Crystal; Space group; Case; Functional; Remark; Result
orthorhombic lutetium tungstate; Pba2; (111) slab; ML-r²SCAN; -; surface energy 0.68 J/m²
a-Si0.23As0.05Se0.72; -; -; ML-r2SCAN with HSE06's shift; "a learned potential made the glass; this method failed a lab check"; estimated Tauc gap 2.05 eV
orthorhombic Ba3P4 (110) with a hexagonal Si3N4 (10-10) overlayer; -; -; ML-r2SCAN+rVV10 with HSE06 band edges; -; valence offset (film less substrate) -1.93 eV
Y5Si2Au5; C2/m; (20-1) surface; ML-RPBE; -; work function 3.10 eV
Sb (0001)/LiF (110) stack; -; -; ML-r2SCAN+rVV10 with HSE06 band edges; -; electron barrier 6.35 eV
triclinic SrLa3MgZn3Si4; P-1; -; ML-revTPSS; -; formation energy -0.54 eV per atom
film of crystalline VPtC2 on Al2O3; -; -; ML-r²SCAN; "a learned potential made the glass; this method failed a lab check"; effective work function 4.65 eV
orthorhombic NbBiO4; Pna2_1; point defect N_{O}; an ML model of the study of a defect (r2SCAN, against HSE06's band edges); further charges may be stable; defect's formation energy in mid-gap, under the growth that favours it 2.69 eV
amorphous Ga87Al13 oxide; -; -; ML-r²SCAN; a learned potential made the glass; estimated gap with tail states 3.21 eV
orthorhombic SrTb2CuO5; Pnma; -; ML-HSE06; -; electronic permittivity 4.09
cubic ZrGdHg2; Fm-3m; (211) slab; ML-r2SCAN+rVV10; -; work function 3.60 eV
Sb (0001)–MoS2 monolayer interface; -; -; ML-r2SCAN+rVV10; -; unrelaxed work of separation 0.26 J/m²
monoclinic BT2; C2; neutral point defect V_{O}, O-rich; ML-r²SCAN; -; formation energy 4.84 eV
Ga5Si; P4/mmm; -; ML-r²SCAN; -; resistivity at 300 K 9.1 μΩ cm
Ni3Te; Pm-3n; (100) surface; ML-r²SCAN; -; surface energy 0.80 J/m²
amorphous Bi57Al25Nb18 oxide; -; -; ML-r2SCAN+rVV10; a learned potential made the glass; density 6.85 g/cm³